Estimated by a model fitted to DFT

According to ML-predicted r2SCAN+rVV10, CaCu5-type ThIr₅(101̄0)/hexagonal SrPd₅(101̄0) has an interfacial work of separation of 4.5 J/m^2.

According to ML-predicted r2SCAN+rVV10, hexagonal TaSi₂(101̄1)/body-centered tetragonal In(001) has an interfacial work of separation of 1.7 J/m^2.

According to ML-predicted r2SCAN+rVV10, MAX-phase Zr₂InN(0001)/hexagonal TaB₂(101̄1) has an interfacial work of separation of 4.5 J/m^2.

According to ML-predicted r2SCAN+rVV10, hexagonal Pd₂Si(101̄0)/cubic Cs₂GeF₆(111) (remark: this method failed a lab check: work of separation) has an interfacial work of separation of 0.3 J/m^2.

At the ML-predicted r2SCAN+rVV10 level, tetragonal Zr₃Si(100)/cubic LaAlO₃(110) (remark: this method failed a lab check: work of separation) shows an interfacial work of separation of 2.3 J/m^2.

According to ML-predicted r2SCAN+rVV10, hexagonal TiB₂(101̄2)/tetragonal GeO₂(100) (remark: this method failed a lab check: work of separation) has an interfacial work of separation of 2.3 J/m^2.

At the ML-predicted r2SCAN+rVV10 level, B2 ErMg(111)/tetragonal NbPd₃(001) shows an interfacial work of separation of 3.6 J/m^2.

At the ML-predicted r2SCAN+rVV10 level, tetragonal TaMoN(001)/cubic YMg(100) shows an interfacial work of separation of 2 J/m^2.

At the ML-predicted r2SCAN+rVV10 level, cubic CoSi(110)/B2 HoMg(110) shows an interfacial work of separation of 3 J/m^2.

According to ML-predicted r2SCAN+rVV10, C40 NbGe₂(101̄1)/orthorhombic Si₂N₂O(110) (remark: this method failed a lab check: work of separation) has an interfacial work of separation of 1.6 J/m^2.

At the ML-predicted r2SCAN+rVV10 level, B2 ErMg(110)/monoclinic Cu₂GeS₃(010) (remark: this method failed a lab check: work of separation) shows an interfacial work of separation of 2.7 J/m^2.

At the ML-predicted r2SCAN+rVV10 level, pyrite-type CuS₂(110)/γ-Bi₂MoO₆(100) (remark: this method failed a lab check: work of separation) shows an interfacial work of separation of 0.4 J/m^2.

At the ML-predicted r2SCAN+rVV10 level, TiSi-terminated Ti₅Si₃(0001) (Mn5Si3 structure) covered by La(111) (remark: this method has passed no lab check, and failed one on pairs that react) shows an interfacial work of separation of 2.6 J/m^2.

According to ML-predicted r2SCAN+rVV10, P42/mnm CrO2(100) on Pm-3m VTc(111) has an interfacial work of separation of 3.2 J/m^2.

According to ML-predicted r2SCAN+rVV10, ε-ZnO₂H₂(001)/trigonal SiO₂(101̄1) has an interfacial work of separation of 2 J/m^2.

According to ML-predicted r2SCAN+rVV10, cubic Nb₃Sn(110)/orthorhombic CaCl₂(110) (remark: this method failed a lab check: work of separation) has an interfacial work of separation of 0.9 J/m^2.